Estimates for ideal, clean interfaces

| Crystal | Theory | Remark | Interfacial work of separation [J m-2] |
|---|---|---|---|
| I-42d MgSiAs2(101) on I-42d CdSnAs2(100) | estimated r2SCAN+rVV10 | - | 1.13 |
| AgMg(110)/YB-terminated YB₂(112̄1) interface | estimated r2SCAN+rVV10 | this method has passed no lab check, and failed one on pairs that react | 1.94 |
| La(001)/LaScO₃(100) interface | estimated r2SCAN+rVV10 | this method failed a lab check: a work of adhesion's change between two substrates | 1.37 |
| P-6m2 WN(10-12) on Pm-3m SrTiO3(100) | estimated r2SCAN+rVV10 | this method failed a lab check: work of separation | 3.1 |